A fitted model's guesses for materials that may not exist (not simulated directly)

Q: What does ML-r2SCAN+rVV10 give for a neutral S-site vacancy in Au3S3Y (space group Pccm, #49) (μ_S at the S-rich limit)?
A: The energy of formation is 1.84 eV.

Task: estimate the ML-r2SCAN with HSE06 band edges result for NiB on α-Ga2O3(11-20) (remark: this method failed a lab check).
Answer: electron Schottky barrier 0.53 eV

Q: What does ML-DFT-r2SCAN give for H2Mg (space group Pnma, #62)?
A: The CBM effective mass is 0.50 mₑ.

Q: What does ML-r2SCAN+rVV10 with HSE06 band edges give for Fm-3m zirconium nitride (100) on a Pnma distrontium germanide (001) substrate (remark: this method failed a lab check)?
A: The electron Schottky barrier is 0.35 eV.

Task: estimate the ML-r2SCAN+rVV10 with HSE06 band edges result for I4/mmm titanium hydride (101) on a P-6m2 indium monoselenide (0001) substrate (remark: this method failed a lab check).
Answer: electron Schottky barrier -0.22 eV

Task: estimate the ML-r2SCAN+U result for BaNiO6SrU (space group R-3, #148).
Answer: CBM effective mass 23.3 mₑ

Task: estimate the ML-DFT-r2SCAN result for a-SiO2/(Na,Sn)Ox/a-HfO2 (Na:Sn = 75:25 in the interlayer) (remark: a learned potential made the glass; this method failed a lab check; the HfO2 is largely crystalline).
Answer: Vt shift -1.262 V

Q: What does ML-HSE06+SOC give for InAs0.9375Sb0.0625/Zn0.5625Mg0.4375Se0.3125Te0.6875 on ZnTe(110) (remark: this method failed a lab check)?
A: The barrier height for holes going from the first layer to the second layer is 0.66 eV.

Task: estimate the ML-r2SCAN+rVV10 result for magnesium(0001) bonded to nickel germanide (210) (MnP type) (remark: this method failed a lab check).
Answer: work of separation 1.89 J/m^2

Q: What does ML-r2SCAN+rVV10 with HSE06 band edges give for Pm-3m MgAu(111) on a Pm-3m lanthanum aluminate (110) substrate (remark: this method failed a lab check)?
A: The electron Schottky barrier is 0.74 eV.

Q: What does ML-DFT-r2SCAN give for SiO2–Al2O3–B2O3 glass (84.4 mol% SiO2, 12.1 mol% Al2O3, 3.5 mol% B2O3) (remark: a learned potential made the glass)?
A: The static k value is 4.26.

Q: What does ML-r2SCAN+U give for the (21-2) surface of Co3Mn2O13Zn8 (space group P-1, #2)?
A: The surface formation energy is 1.03 J/m^2.

Task: estimate the ML-r2SCAN+U and HSE06 result for ordered Hf0.5Ti0.5F3 (space group R-3m, #166).
Answer: ε∞ 2.05

Task: estimate the ML-DFT-HSE06 result for GaIn3Na4S8 (space group R-3m, #166).
Answer: predicted bandgap energy 2.23 eV

Q: What does ML-r2SCAN+rVV10 give for F-43m zinc telluride (110)/P-6m2 molybdenum phosphide (0001) (remark: this method failed a lab check)?
A: The work of separation is 2.36 J/m^2.

Task: estimate the ML-DFT-r2SCAN result for a film of hafnium disilicide on gallium nitride (0001).
Answer: energy per unit interface area 0.32 J/m^2

Task: estimate the ML-DFT-r2SCAN result for Ag4Au3Hf10Sn8 (space group P-421m, #113).
Answer: incompressibility 116 GPa

Task: estimate the ML-HSE06, on the structure from r2SCANh result for La2O7S2 (space group Imma, #74).
Answer: high-frequency dielectric constant (HSE06) 3.41

Task: estimate the ML-DFT-r2SCAN result for Al2B10O21Sr3 (space group P21, #4) (remark: without LO-TO splitting).
Answer: top zone-centre optical mode 1492 1/cm

Q: What does ML-r2SCAN+rVV10 give for Li15SSb3Se2 (space group P63/mmc, #194)?
A: The shear modulus μ is 28.2 GPa.

Q: What does ML-DFT-HSE06 give for AuBiSeTe (space group Cm, #8)?
A: The predicted bandgap energy is 0.65 eV.

Q: What does ML-r2SCAN+rVV10 with HSE06 band edges give for C2/c beryllium diphosphide (11-1)/P63/mmc molybdenum ditelluride (0001)?
A: The barrier height for holes going from the film to the substrate is -0.07 eV.

Task: estimate the ML-r2SCAN+rVV10 result for Cd2Cl7Fr3 (space group I4/mmm, #139).
Answer: CBM effective mass 0.42 mₑ

Task: estimate the ML-r2SCAN+rVV10 with HSE06 band edges result for Mo vacancy in ZrMoSe4 (space group Cmm2) (remark: further charges may be stable).
Answer: (0/-) level relative to the valence band maximum 0.35 eV